Estimated by a model fitted to DFT

beta-silicon nitride, nitrogen vacancy paired with an interstitial vanadium atom; ML-HSE; binding energy (positive if they attract) (v_N(+1) + vanadium_i(+1) → v_N–vanadium_i(+2)) 1.29 eV